ML estimates for possibly hypothetical materials (not first-principles results).

Ti5Ga2Ge in I4/mcm
functional: ML-DFT-r2SCAN
plasma frequency: 2.17 eV